Calculated results with some random noise added

[approximate HSE06] polar orthorhombic HfO2, N in place of one O atom beside an Al_Hf substitution: binding energy of the complex formed via Al_Hf(-1) + N_O(+2) → Al_Hf–N_O(+1) = 1.5 eV
[approximate HSE06] bulk 2H-MoS2, nearest-neighbor pair of W substituting for Mo and F replacing a S atom: binding energy (positive if they attract) (F_S(+1) + W_Mo(0) → F_S–W_Mo(+1)) = -0.04 eV
[approximate HSE06] c-Si, single Se atom replacing Si directly beside interstitial Ni: binding energy (positive if they attract) (between neutral defects) = 0.23 eV
[approximate HSE06] monoclinic ZrO2, Ca on Zr's site next to Hf on Zr's site (remark: the host may rearrange around Ca_Zr–Hf_Zr(0); the host may rearrange around Ca_Zr(0)): binding energy of the 0 complex = 0.18 eV
[approximate HSE06] rutile (TiO2), niobium at a titanium site beside a Mg_Ti substitution (remark: sensitive to the host's soft mode): binding energy when E_F lies at mid-gap = 0.12 eV
[approximate HSE06] α-quartz SiO2, Al atom occupying a Si site next to an Al atom occupying a Si site: reaction energy gain for Al_Si(0) + Al_Si(0) → Al_Si–Al_Si(0) = 0.23 eV
[approximate HSE06] A-type La2O3, H_i interstitial beside substitutional strontium on the lanthanum sublattice: neutral binding energy = 4.95 eV
[approximate HSE06] germanium, B_Ge-C_Ge pair: neutral-state association energy = -0.34 eV
[approximate HSE06] rutile SnO2, complex of Zn on the Sn site and a V_O vacancy: fixed-charge binding energy (q = +2) = 0.85 eV
[approximate HSE06] bixbyite In2O3, nearest-neighbor pair of an extra, interstitial O atom and a Si atom occupying an In site: fixed-charge binding energy for Si_In(+1) + O_i(+1) → Si_In–O_i(+2) = 0.66 eV
[approximate HSE06] rhombohedral LaAlO3 [R-3c], N on the O sublattice with Mg on the Al sublattice as its nearest neighbour: complex binding energy with E_F at the valence band's top = 0.54 eV
[approximate HSE06] cubic GaAs, C substituting for As and C at a site normally held by As side by side: binding energy for C_As(-1) + C_As(-1) → C_As–C_As(-2) = -0.63 eV
[approximate HSE06] rock-salt MgO, N on O's site next to a vacancy of Mg (remark: N_O–v_Mg can rearrange into a lower defect): binding energy in the neutral charge state = 2.2 eV
[approximate HSE06] c-BN, nearest-neighbor pair of a missing nitrogen atom and silicon in place of one boron atom (remark: v_N can rearrange into a lower defect): association energy for Si_B(+1) + v_N(-1) → Si_B–v_N(0) = 4.68 eV
[approximate HSE06] beta-Ga2O3 [C2/m], In_Ga-Mg_Ga pair: binding energy for all-neutral constituents = -0.39 eV
[approximate HSE06] wurtzite AlN [P63mc], Ca_Al-Si_Al complex: binding energy in the neutral charge state = 5.25 eV
[approximate HSE06] InGaZnO4 [P2/m], Zn on Ga's site next to a vacancy of In, an ordered alloy (remark: Zn_Ga–v_In(-4) can rearrange into a lower defect; Zn_Ga–v_In(-4) may not be converged; Zn_Ga–v_In can rearrange into a lower defect): binding energy (positive if they attract) (Fermi level at the conduction band's bottom) = -1.39 eV
[approximate HSE06] zinc-blende GaP [F-43m], first-neighbour pair formed by the Cd-on-Ga substitution and the Te_P substitutional defect: equilibrium binding energy at the valence band's top = 0.29 eV
[approximate HSE06] 3C-SiC [F-43m], one O atom in place of a host C atom next to B occupying one C site: stabilization energy of the pair in B_C(-1) + O_C(+2) → B_C–O_C(+1) = 1.04 eV
[approximate HSE06] wurtzite GaN [P63mc], S replacing a N atom paired with an extra, interstitial N atom (remark: S_N–N_i(+4) has rearranged away from the named sites; S_N–N_i(+4) may not be converged): binding energy (positive if they attract) (Fermi level at the valence band's top) = -2.56 eV
[approximate HSE06] beta-Si3N4, germanium on the silicon site beside a C_Si substitution: binding energy of the -2 complex = 0.41 eV
[approximate HSE06] wurtzite ZnO, nearest-neighbour configuration of Li at an interstitial site and the Na-on-Zn substitution (remark: a level of Na_Zn may be missing): binding energy for E_F pinned at mid-gap = 0.86 eV
[approximate HSE06] Hf0.5Zr0.5O2 in hafnia's polar orthorhombic form, with Hf and Zr in alternate (001) planes, substitutional Ti on the Hf site immediately neighbouring Ga occupying one Hf site: reaction energy gain for Ga_Hf(-1) + Ti_Hf(0) → Ga_Hf–Ti_Hf(-1) = 0.37 eV
[approximate HSE06] CuAu-type InGaAs2, Si_In-Si_In pair, an ordered alloy: binding energy for all-neutral constituents = 0.14 eV
[approximate HSE06] alpha-quartz GeO2 [P3121], complex of an Y_Ge substitution and an O vacancy (remark: Y_Ge can rearrange into a lower defect): charge-neutral pair binding energy = 1.85 eV
[approximate HSE06] cubic CdTe, Na-on-Cd substitution directly beside one P atom in place of a host Te atom: complex binding energy for total charge -1 = 0.28 eV
[approximate HSE06] bulk 2H-WSe2, nearest-neighbor pair of a missing W atom and a vacant W site: neutral-state association energy = 2.74 eV
[approximate HSE06] alpha-Al2O3 [R-3c], C at an Al site paired with a missing O atom (remark: a lower state of C_Al–v_O(+4) may be missing; C_Al–v_O(+4) may not be converged; C_Al–v_O can rearrange into a lower defect): energy gain upon C_Al(+2) + v_O(+2) → C_Al–v_O(+4) = 0.44 eV
[approximate HSE06] zircon, ZrSiO4, V_Zr vacancy next to a H_i interstitial (remark: v_Zr(-4) may not be converged): binding energy (Fermi level at mid-gap) = 2.9 eV
[approximate HSE06] cubic Y2O3 [Ia-3], Zr on Y's site next to interstitial O: binding energy (positive if they attract) (Zr_Y(+1) + O_i(-2) → Zr_Y–O_i(-1)) = 0.62 eV
[approximate HSE06] HfSiO4 [I41/amd], P on Si's site next to a vacancy of O: binding energy of the complex formed via P_Si(-1) + v_O(-2) → P_Si–v_O(-3) = 1.96 eV